Surrogate-model predictions

Calculations on As substituting O and migrating via a O vacancy carrying total charge +1 in ZrO2 (tetragonal) with ML-r2SCAN yield a kinetic barrier to long-range diffusion of 2.18 eV.
Calculations on W migration by the interstitial mechanism in Al2O3 [R-3c] (corundum, charge +3) with ML-r2SCAN yield a rate-limiting migration barrier of 3.61 eV.
With ML-HSE06, we obtain for Mn on interstitial sites, q = +1 in HfO2 (monoclinic) a hopping barrier for long-range diffusion of 3.13 eV.
With ML-estimated r2SCAN, we obtain for the +2 state of Sr_i in In2O3 (bixbyite) an energy barrier for diffusion (excluding formation) of 1.6 eV.
Calculations on substitutional Fe on the Y sublattice diffusing with a Y vacancy, q = -2 in YOF [R-3m] (rhombohedral) with ML-estimated r2SCAN yield a diffusion barrier of 3.02 eV.
With ML-HSE06, we obtain for C_P + V_P complex in charge state -2 in zinc-blende InP a migration energy of 2.15 eV.
Calculations on interstitial Cr [+2] in BN (zinc-blende) with surrogate r2SCAN yield a migration barrier of 2.57 eV.
With estimated HSE06, we obtain for the Pd interstitial in the +2 charge state in rhombohedral LiTaO3 a diffusion barrier of 1.9 eV.
Calculations on La on the Zr site paired with a Zr vacancy in rock-salt ZrN with estimated r2SCAN yield a hopping barrier for long-range diffusion of 4.06 eV.
With surrogate r2SCAN, we obtain for the Br interstitial in charge state +1 in WS2 [P63/mmc] (bulk 2H) a diffusion barrier of 0.69 eV.
With ML-r2SCAN, we obtain for Cr(i) [0] in Ga2O3 [C2/m] (β-phase) a migration enthalpy of 0.35 eV.
With ML-r2SCAN, we obtain for N_O–V_O pair carrying total charge -1 in GeO2 [P42/mnm] (rutile) a migration barrier of 3.71 eV.
Calculations on the +2 state of Zr_int in ZnSe (zinc-blende) with surrogate HSE06 yield a migration enthalpy of 1.42 eV.
With ML-predicted r2SCAN, we obtain for Co on interstitial sites in the 0 charge state in SiC [F-43m] (3C) a migration barrier of 1.59 eV.
Calculations on vacancy-assisted S on F sites (with V_F) in charge state 0 in fluorite CaF2 with estimated HSE06 yield a hopping barrier for long-range diffusion of 1.8 eV.
Calculations on interstitially diffusing Ca [+2] in BAs (zinc-blende) with ML-estimated r2SCAN yield an energy barrier for diffusion (excluding formation) of 1.94 eV.